{"formula": "W3Re/Al2O3", "xc": "ML-r²SCAN", "remark": "a learned potential made the glass", "W_sep (unrelaxed) [J m-2]": 2.52}
{"formula": "crystalline La/ZrO2", "xc": "ML-r²SCAN", "remark": "a learned potential made the glass", "W_sep (unrelaxed) [J m-2]": 4.03}
{"formula": "Tl2Mg3Cl8", "sg": "C2/m", "xc": "ML-r2SCAN+rVV10", "valence-band hole effective mass [m₀]": 1.48}
{"formula": "Ge0.1Sb0.11Te0.68Se0.11 glass", "xc": "an ML model of a learned potential", "mass density ρm [g cm⁻³]": 5.54}
{"formula": "YC", "sg": "P-6m2", "case": "C migration by the vacancy mechanism, path: the easiest", "xc": "ML-r2SCAN on a learned potential's paths", "barrier height for migration [eV]": 1.96}
{"formula": "Mg11Ni2Mn7Ge10O40", "sg": "R-3m", "case": "interstitial Mn, in the growth that favours it most", "xc": "ML-r2SCAN with HSE06 band edges", "remark": "further charges may be stable", "formation energy ΔEf with the Fermi level at the center of the bandgap [eV]": 3.12}
{"formula": "Yb2Ge2O7 pyrochlore", "xc": "ML-r²SCAN", "high-frequency dielectric constant": 4.35}
{"formula": "Zn2SnF8", "sg": "C2/m", "xc": "ML-r2SCAN+U", "heat of formation [eV per atom]": -2.64}
{"formula": "Au3Pt/HfO2", "xc": "ML-r²SCAN", "remark": "a learned potential made the glass; this method failed a lab check", "effective work function [eV]": 5.02}
{"formula": "SrTi4Zn4SbMo", "sg": "R-3m", "xc": "ML-r²SCAN", "plasma energy [eV]": 2.02}
{"formula": "ThV2O7·2H2O", "sg": "P-1", "xc": "ML-HSE", "predicted band gap [eV]": 4.70}
{"formula": "A15 Ta3Sb(211)", "xc": "ML-r²SCAN", "E_vac − EF [eV]": 3.91}
{"formula": "Ti0.9Ga0.1O2.45 in contact with 4H-SiC", "xc": "ML-r2SCAN with hybrid band edges", "remark": "a learned potential made the glass; this method failed a lab check", "conduction-band offset ΔEc (barrier for electrons) [eV]": -0.20}
{"formula": "Nb2O5(100) (C2/c)/AlAs(110) (F-43m)", "xc": "ML-r2SCAN+rVV10 with HSE06 band edges", "valence band offset ΔEv (positive if lower in AlAs) [eV]": -3.13}
{"formula": "junction between MgSe and InGaP (In fraction 0.125), coherently strained to (001)-oriented InP", "xc": "ML-HSE06+SOC", "remark": "this method failed a lab check", "conduction band offset ΔEc (positive if lower in MgSe) [eV]": -0.61}
{"formula": "amorphous SiO2/HfO2 gate stack with 50% Ca–50% Ti oxide dipole layer", "xc": "ML-r²SCAN", "remark": "a learned potential made the glass; this method failed a lab check; the HfO2 is largely crystalline", "threshold voltage shift [V]": -0.442}
{"formula": "CdTe(111)B (F-43m)/LuNiSb(110) (F-43m), lattice match 2", "xc": "ML-r2SCAN+rVV10 with HSE06 band edges", "valence band offset ΔEv (positive if lower in LuNiSb) [eV]": -1.08}
{"formula": "Li3N(10-10) (P6/mmm) covered by Ti3InN(100) (Pm-3m)", "xc": "ML-r2SCAN+rVV10 with HSE06 band edges", "remark": "this method failed a lab check", "n-type SBH [eV]": -0.04}
{"formula": "Ba2Sn(OH)8", "sg": "P21/c", "xc": "ML-HSE", "high-frequency dielectric constant": 2.76}
{"formula": "Cr0.14Ge0.65B0.21 glass", "xc": "ML-r²SCAN", "remark": "a learned potential made the glass", "energy of formation from the elements [eV per atom]": 0.28}
{"formula": "Sr16Sn7WO32", "sg": "P2/m", "xc": "ML-r²SCAN", "r2SCAN high-frequency relative permittivity": 3.91}
{"formula": "GaAs(110) covered by HfRu", "xc": "ML-r2SCAN with HSE06 band edges", "remark": "this method failed a lab check", "n-type SBH [eV]": 0.48}
{"formula": "ThNi2InZr(001)", "sg": "P4/nmm", "xc": "ML-r²SCAN", "energy of adsorption of NH2 (r²SCAN meta-GGA) [eV]": -1.37}
{"formula": "TiN(100) (Fm-3m)/NbAs2(001) (C2/m) interface, lattice match 4", "xc": "ML-r2SCAN+rVV10", "remark": "this method failed a lab check", "ideal work of separation [J m-2]": 1.97}